Neural-network predictions for known or invented materials (not simulated directly).

We ran ML-DD-RSH-CAM on a Nb atom occupying a Ta lattice site in indium tantalate (space group P2/c) (remark: further charges may be stable) and found that its transition level above valence band (+1/0) is 1.69 eV.

We ran ML-HSE on a Zr atom occupying a Tb lattice site in CsTbZnSe3 (space group Cmcm) (remark: further charges may be stable; 4f levels left out) and found that its transition level above valence band (+1/0) is 2.05 eV.

We ran ML-r2SCAN with HSE06 band edges on the Zn self-interstitial in ZnHfO3 (space group R3c) (remark: further charges may be stable) and found that its transition level above valence band (+1/0) is 4.44 eV.

When a Cu atom occupying an In lattice site in In6TeO12 (space group R-3) is calculated with ML-r2SCAN with HSE06 band edges (remark: further charges may be stable), the transition level above valence band (+1/0) is 0.97 eV.

We ran ML-r2SCAN with HSE06 band edges on Li in an interstitial position in barium sulfite (space group P2_1/m) (remark: further charges may be stable) and found that its transition level above valence band (+1/0) is 4.46 eV.

We ran ML-r2SCAN with HSE06 band edges on a Fe atom occupying a Li lattice site in Li2CaP2 (space group I4/mmm) (remark: further charges may be stable) and found that its transition level above valence band (+1/0) is 0.49 eV.

When an Al atom occupying a Mg lattice site in strontium magnesium fluoride (space group Cmc2_1) is calculated with ML-HSE (remark: further charges may be stable), the transition level above valence band (+1/0) is 8.28 eV.

When the O self-interstitial in SnTi3O8 (space group Immm) is calculated with ML-HSE (remark: further charges may be stable), the transition level above valence band (+1/0) is 0.97 eV.

We ran ML-r2SCAN+rVV10 with HSE06 band edges on Mg on Cu's site in CuGa3As2Te2 (space group P-4m2) (remark: further charges may be stable) and found that its transition level above valence band (+1/0) is 0.94 eV.

When a Zr atom occupying a Sc lattice site in BaAgScSe3 (space group P2_1/m) is calculated with ML-r2SCAN+rVV10 with HSE06 band edges (remark: further charges may be stable), the transition level above valence band (+1/0) is 1.26 eV.

When interstitial H in MgHgSe2 (space group P-4m2) is calculated with ML-HSE (remark: further charges may be stable), the transition level above valence band (+1/0) is 1.52 eV.

When a Cr atom occupying a vanadium lattice site in Rb9V3Se2SO9 (space group P2_1) is calculated with ML-r2SCAN with HSE06 band edges (remark: further charges may be stable), the transition level above valence band (+1/0) is 1.24 eV.

When a B-on-Se antisite defect in Sc2AgBSe5 (space group P1) is calculated with ML-r2SCAN+rVV10 with HSE06 band edges (remark: further charges may be stable), the transition level above valence band (+1/0) is 0.70 eV.

We ran ML-DD-RSH-CAM on an O vacancy defect in C2H8ClN5O (space group P-1) (remark: further charges may be stable) and found that its transition level above valence band (+1/0) is 2.28 eV.

We ran ML-HSE on a Ge-on-Zn antisite defect in stannite-type Ag2ZnGeS4 (remark: further charges may be stable) and found that its transition level above valence band (+1/0) is 0.69 eV.

We ran ML-DD-RSH-CAM on interstitial N in Li8Zr3TiN8 (space group P-3m1) (remark: further charges may be stable) and found that its transition level above valence band (+1/0) is 1.19 eV.

When S on F's site in CaF2 (space group Fm-3m) is calculated with ML-HSE (remark: further charges may be stable), the transition level above valence band (+1/0) is 3.78 eV.

When H in an interstitial position in ordered LaIn0.5Al0.5O3 (space group P2_1/c) is calculated with ML-HSE (remark: further charges may be stable), the transition level above valence band (+1/0) is 4.39 eV.

When a P atom occupying a Si lattice site in SiSeS (space group P2_1/c) is calculated with ML-r2SCAN+rVV10 with HSE06 band edges (remark: further charges may be stable), the transition level above valence band (+1/0) is 1.91 eV.

When a S vacancy defect in Y5GaS9 (space group P-1) is calculated with ML-DD-RSH-CAM (remark: further charges may be stable), the transition level above valence band (+1/0) is 3.07 eV.

When a Cl atom occupying an O lattice site in TiSnO4 (space group Cm) is calculated with ML-HSE (remark: further charges may be stable), the transition level above valence band (+1/0) is 3.17 eV.

When Si on Ga's site in GaAlF6 (space group R-3) is calculated with ML-r2SCAN with HSE06 band edges (remark: further charges may be stable), the transition level above valence band (+1/0) is 7.49 eV.

When a Sm atom occupying a Zn lattice site in ordered ZnSiSb0.5As1.5 (space group C2) is calculated with ML-r2SCAN with HSE06 band edges (remark: further charges may be stable; 4f levels left out), the transition level above valence band (+1/0) is 1.22 eV.

We ran ML-HSE on a S atom occupying an As lattice site in MgSnAsP (space group I2_12_12_1) (remark: further charges may be stable) and found that its transition level above valence band (+1/0) is 1.36 eV.